Machine-learning estimates for known or invented materials.

We ran ML-r2SCAN on ZrTa3Cu15Ru5 (space group C2/m, monoclinic) and found that its sunlight absorbed by an opaque piece is 38 %. We ran ML-r2SCAN on Hf2FeC (space group Cmcm, orthorhombic) and found that its sunlight absorbed by an opaque piece is 48 %. We ran ML-r2SCAN on Sr3Si7Al2 (space group R-3m, rhombohedral) and found that its sunlight absorbed by an opaque piece is 46 %. We ran ML-r2SCAN on Ba8Sc (space group I4/mmm, tetragonal) and found that its sunlight absorbed by an opaque piece is 40 %. When PdPtCu3 (space group C2/m, monoclinic) is calculated with ML-r2SCAN, the sunlight absorbed by an opaque piece is 32 %. When Y4Sc8Cu9Pd3 (space group F222, orthorhombic) is calculated with ML-r2SCAN, the sunlight absorbed by an opaque piece is 40 %. When Mg2Zr4ScZn5In7 (space group P4/mmm) is calculated with ML-r2SCAN, the sunlight absorbed by an opaque piece is 44 %. We ran ML-r2SCAN+U on Sr3Fe2AgO9 (space group P4/mmm) and found that its sunlight absorbed by an opaque piece is 60 %. We ran ML-r2SCAN on Ba15Zn3Ni2Ag5 (space group R-3m) and found that its sunlight absorbed by an opaque piece is 43 %. We ran ML-r2SCAN on Sc3Rh3Ge2As (space group P-62m, hexagonal) and found that its sunlight absorbed by an opaque piece is 49 %. We ran ML-r2SCAN on Ba3Sr4Cu5Ge2Ir4 (space group C2/m) and found that its sunlight absorbed by an opaque piece is 51 %. When Fe2PtB2 (space group I41/amd) is calculated with ML-r2SCAN, the sunlight absorbed by an opaque piece is 42 %.